# Values estimated by a neural network for real and hypothetical materials (not first-principles results)

| Crystal | Functional | Remark | Static dielectric constant |
|---|---|---|---|
| melt-quenched amorphous In₂₃Mg₂₁.₂O₅₅.₈ | ML-r2SCAN meta-GGA | a learned potential made the glass | 13.4 |
| melt-quenched amorphous Hf₂₇Pb₅.₃Si₂.₈O₆₄.₉ | ML-r2SCAN meta-GGA | a learned potential made the glass | 18.3 |
| melt-quenched amorphous Ca₂₇.₈La₁₇.₈O₅₄.₄ | ML-r2SCAN meta-GGA | a learned potential made the glass | 18.7 |
| melt-quenched amorphous aluminum-silicon-selenium-sulfur (9 at.% Al, 24 at.% Si, 29 at.% Se and 38 at.% S) | ML-r2SCAN meta-GGA | a learned potential made the glass | 5.81 |
| melt-quenched amorphous germanium-arsenic-sulfur (59 at.% Ge, 14 at.% As and 27 at.% S) | ML-r2SCAN meta-GGA | a learned potential made the glass | 20.8 |
| amorphous Sr26Sb22Se52 | ML-r2SCAN meta-GGA | a learned potential made the glass | 21.1 |
| melt-quenched amorphous Nb₂₁.₁Ga₇.₁Si₂.₈O₆₉ | ML-r2SCAN meta-GGA | a learned potential made the glass | 16.3 |
| melt-quenched amorphous Ta₁₆.₂Al₈.₁Zr₅.₈La₂.₃O₆₇.₆ | ML-r2SCAN meta-GGA | a learned potential made the glass | 17.0 |
| melt-quenched amorphous iron-germanium-antimony (33 at.% Fe, 47 at.% Ge and 20 at.% Sb) | ML-r2SCAN meta-GGA | a learned potential made the glass | 24.7 |
| amorphous Si67Al29Ni4 oxide | ML-r2SCAN meta-GGA | a learned potential made the glass | 4.76 |
| melt-quenched amorphous Hf₁₂.₇La₁₂Zr₁₀.₆O₆₄.₇ | ML-r2SCAN meta-GGA | a learned potential made the glass | 22.7 |
| a-Si–B–Al–O (29.6 at.% Si, 2.7 at.% B, 1.7 at.% Al and 65.9 at.% O) | ML-r2SCAN meta-GGA | a learned potential made the glass | 3.81 |
| melt-quenched amorphous La₁₉.₃P₁₀.₆B₇.₉O₅₂.₃N₁₀ | ML-r2SCAN meta-GGA | a learned potential made the glass | 15.7 |
| melt-quenched amorphous Sr₁₅.₄Zr₁₁.₉Hf₁₁.₂O₆₁.₅ | ML-r2SCAN meta-GGA | a learned potential made the glass | 16.9 |
| amorphous Ga53Mg35W12 oxide | ML-r2SCAN meta-GGA | a learned potential made the glass | 11.3 |
| melt-quenched amorphous Si₃₃.₈Ba₁.₈O₅₄.₈N₉.₇ | ML-r2SCAN meta-GGA | a learned potential made the glass | 5.10 |